Rough figures, taken from calculations and perturbed at random

formula & case & theory & E(+3/+2) − E_VBM [eV] \\
\hline
monoclinic HfO2 & Nb on Hf's site next to a vacancy of O & approximate HSE06 & 3.31 \\